ML-r²SCAN+U predicts that the (100) facet of LuTiO3 perovskite has a surface energy of 1.5 J/m2.
ML-r2SCAN gives the (11-1) facet of KBS4O14 (No. 9) a surface energy of 0.2 J/m2.
ML-r2SCAN predicts that the (210) facet of MgPd3O4 (No. 223) has a surface energy of 1.4 J/m2.
ML-r2SCAN predicts that the (20-23) facet of LaCoSi (No. 194) has a surface energy of 1.2 J/m2.
ML-r2SCAN predicts that the (21-30) facet of Hf4AlGeC2 (No. 187) has a surface energy of 2.1 J/m2.
ML-r2SCAN predicts that the (2-10) facet of Ce17La6ScO36 (No. 1) has a surface energy of 0.9 J/m2.
ML-r²SCAN+rVV10 predicts that the (001) facet of Ce4As3Ag (No. 6) has a surface energy of 1.1 J/m2.
ML-r²SCAN+U predicts that the (0001) facet of BiFe3O6 (No. 193) has a surface energy of 0.7 J/m2.
ML-r2SCAN gives the (001) facet of LiPIn4 (No. 51) a surface energy of 0.4 J/m2.
ML-r²SCAN+rVV10 predicts that the (101) facet of KReO4 (No. 62) has a surface energy of 0.3 J/m2.
ML-r²SCAN+rVV10 predicts that the (011) facet of In10HgS14 (No. 6) has a surface energy of 0.5 J/m2.
ML-r2SCAN predicts that the (011) facet of Y2Fe2Si2Mo3 (No. 6) has a surface energy of 1.9 J/m2.